Learned estimates of DFT results for known or invented materials

| formula | symmetry | system | method | remark | result |
|---|---|---|---|---|---|
| KRb3TiPbO6 | P21/c | - | ML-r²SCAN+U | - | formation enthalpy -2.0 eV atom⁻¹ |
| O5 Sn1 Zn4 | P21, monoclinic | - | ML-r2SCAN | - | effective mass of holes 2.0 m₀ |
| Sr2Cu5Zn4 | Fmmm | - | ML-r2SCAN | - | intraband plasma frequency 4.6 eV |
| P21/m Nb2Se3(10-1) on Pm-3m ScPt(110) | - | - | ML-r²SCAN+rVV10 | this method failed a lab check | interfacial work of separation 1.3 J/m^2 |
| As1 Bi1 Cu2 O6 | Pnma, orthorhombic | - | ML-r2SCAN | without LO-TO splitting | top zone-centre optical mode 853 1/cm |
| Nb1 O5 V1 | P21/c, monoclinic | vanadium-on-niobium antisite | ML-HSE06 | further charges may be stable | (0/-1) level relative to the valence band maximum 2.3 eV |
| Tl2ZnGe2SeS7 | C2/c | - | ML-r²SCAN+rVV10 | - | directionally averaged lattice thermal conductivity κ_l at 300 K for a monoisotopic composition (Peierls–Boltzmann equation, r2SCAN) 0.4 W/m·K |
| Bi3 F15 O2 Rb4(1 1 0) surface | Pmm2, orthorhombic | - | ML-r2SCAN | - | VBM depth below vacuum 8.0 eV |
| BAsO4 | P3121 | (0001) surface | ML-r2SCAN | - | H adsorption energy (r2SCAN) -0.1 eV |
| Ca2 Cu3 Ga14(10-14) surface | R-3m, rhombohedral | - | ML-r2SCAN | - | surface energy 0.7 J/m^2 |
| ZrC(100) contact to 1L GaTe | - | - | ML-r²SCAN+rVV10 with HSE06 band edges | this method failed a lab check | electron Schottky barrier 0.5 eV |
| Al4 Fe8 Pt5 Rh9 | P4/mmm, tetragonal | - | ML-r2SCAN | - | B_0 216 GPa |
| BeS(110)/ferroelectric orthorhombic HfO2(110) heterointerface, lattice match 2 | - | - | ML-r²SCAN+rVV10 with HSE06 band edges | - | valence band offset E_v(BeS) − E_v(HfO2) 2.2 eV |
| O1 Se1 Zn2 | P-4m2, tetragonal | O/Se site exchange, charge: 0 | ML-r2SCAN | - | formation energy of a close antisite pair 0.0 eV |
| Ba2PbO4(001) on a BaNiO3(10-10) substrate | - | - | ML-r²SCAN+rVV10 | this method failed a lab check | interfacial work of separation 0.8 J/m^2 |
| Ag2 Pt3 Se6 Ti1(01-11) surface | P-3m1, trigonal | - | ML-r²SCAN+rVV10 | - | surface energy 0.7 J/m^2 |